Estimates for ideal, clean interfaces

chalcopyrite AgAlTe2(110) on a zinc-blende AlSb(110) substrate | ML-estimated r2SCAN+rVV10 | work of separation 1.1 J/m²
fcc Rh(100) on a tetragonal Ba2CaWO6(001) substrate | ML-estimated r2SCAN+rVV10 (remark: this method failed a lab check: work of separation) | work of separation 1.6 J/m²
NiAl(110)/cubic perovskite-type KMgF3(110) | ML-estimated r2SCAN+rVV10 (remark: this method failed a lab check: a work of adhesion's change between two substrates) | work of separation 0.6 J/m²
hexagonal TaB2(10-11) on an orthorhombic CsO(010) substrate | ML-estimated r2SCAN+rVV10 (remark: this method failed a lab check: work of separation) | work of separation 0.8 J/m²
Pm-3m SrTiO3(100) on P21/m HfSe3(101) | ML-estimated r2SCAN+rVV10 | work of separation 0.5 J/m²
P4/nmm InBi(001) on I222 Ag2BaSnS4(001) | ML-estimated r2SCAN+rVV10 (remark: this method failed a lab check: work of separation) | work of separation 0.5 J/m²
hexagonal ZrB2(0001) on a bcc Na(110) substrate | ML-estimated r2SCAN+rVV10 | work of separation 2 J/m²
cubic HfW2(111) on a hexagonal ScB2(0001) substrate | ML-estimated r2SCAN+rVV10 | work of separation 8.3 J/m²
cubic TbHg(111) on a hexagonal AuSn(0001) substrate | ML-estimated r2SCAN+rVV10 | work of separation 3 J/m²
Co(0001)/berlinite-type GaPO4(01−12) | ML-estimated r2SCAN+rVV10 (remark: this method failed a lab check: a work of adhesion's change between two substrates) | work of separation 1.4 J/m²
hexagonal Pt2Ge(10-11) on a cubic YPt3(110) substrate | ML-estimated r2SCAN+rVV10 | work of separation 3.5 J/m²
CsCl-type TmTl(111) on a PbFCl-type BaHBr(001) substrate | ML-estimated r2SCAN+rVV10 (remark: this method failed a lab check: work of separation) | work of separation 0.6 J/m²